# Values estimated by a neural network for known or invented materials (not first-principles results)

ML-r²SCAN run on Ca2F3(0 1 1) surface [Immm] finished: workfunction = 2.88 eV